These calculated values have been blurred a little, so none is exact

Within approximate HSE06, Al on Zr's site next to N on O's site in HfZrO4 [Pc] (an ordered alloy) is found to have an E<sub>bind</sub> (positive means attraction) for Al<sub>Zr</sub>[-1] + N<sub>O</sub>[0] -> (Al<sub>Zr</sub>–N<sub>O</sub>)[-1] of 0.81 eV. Within approximate HSE06, a pair made of tantalum at the zirconium position and scandium at the zirconium position in monoclinic ZrO<sub>2</sub> [#14] is found to have a charge-state transition level (0/+1) referenced to the VBM of 0.81 eV.